Rough figures, taken from calculations and perturbed at random.

If you need the valence offset (film less substrate) for Ia-3 La2O3(110) on P-4m2 Si3Ge(112) [diamond structure (110)], approximate r2SCAN+rVV10 with HSE06 band edges gives -3.40 eV.
Next is MgSc₂S₄(100) (Fd3̄m)/Ba₂HfS₄(001) (I4/mmm), where approximate r2SCAN+rVV10 with HSE06 band edges puts the valence offset (film less substrate) at about -0.55 eV.
Approximate r2SCAN+rVV10 with HSE06 band edges | ZnPdF₆(011̄2) (R3̄)/ZrO₂(001) (P4₂/nmc) | valence offset (film less substrate) | -1.22 eV
Estimated valence offset (film less substrate) for Ge₂As₂Te₅(0001) (P3̄m1)/Ga₂AsP(100) (P4̄m2) [zincblende (110)] (approximate r2SCAN+rVV10 with HSE06 band edges): 0.52 eV.
Turning to Ba₂PdF₆(100) (Cmce)/HfPdSn(100) (F4̄3m), the approximate r2SCAN+rVV10 with HSE06 band edges valence offset (film less substrate) amounts to -2.7 eV.
With exchange and correlation described by approximate r2SCAN+rVV10 with HSE06 band edges, the valence offset (film less substrate) for P21/c As2Se3(010) on F-43m SiC(110) is about 0.73 eV.
The entry for P42/mnm TiO2(110) on F-43m BP(110) records the approximate r2SCAN+rVV10 with HSE06 band edges valence offset (film less substrate) as -1.49 eV.
For Mg₂SiO₄(101) (Pnma)/Ba₂ZnN₂(001) (I4/mmm), we find the approximate r2SCAN+rVV10 with HSE06 band edges valence offset (film less substrate) to be about -3.26 eV.
Checked the approximate r2SCAN+rVV10 with HSE06 band edges valence offset (film less substrate) for Zr₃GeO₈(001) (I4̄2m)/SrSe(100) (Fm3̄m) and got about -2.95 eV.
We report the approximate r2SCAN+rVV10 with HSE06 band edges valence offset (film less substrate) for GdScO₃(100) (Pnma)/Cu₃NbS₄(110) (P4̄3m) (remark: 4f levels left out) as -1.50 eV.
Our approximate r2SCAN+rVV10 with HSE06 band edges estimate of the valence offset (film less substrate) for Sr₃BiN(100) (Pm3̄m)/HfO₂(010) (Pbca) is 4.0 eV.
For R-3 CaSnF6(01-12) on P-62m CaP(10-10), approximate r2SCAN+rVV10 with HSE06 band edges gives the valence offset (film less substrate) as -6.76 eV.
Turning to GeTe(112̄0) (R3m)/CuInTe₂(001) (I4̄2d), the approximate r2SCAN+rVV10 with HSE06 band edges valence offset (film less substrate) amounts to -0.1 eV.
In the case of P-3m1 PtS2(0001) on F-43m GaN(110), the valence offset (film less substrate) from approximate r2SCAN+rVV10 with HSE06 band edges is 0.6 eV.
Density functional theory with approximate r2SCAN+rVV10 with HSE06 band edges puts the valence offset (film less substrate) for LaScO₃(100) (Pnma)/BaTiO₃(110) (P4mm) at about -0.4 eV.
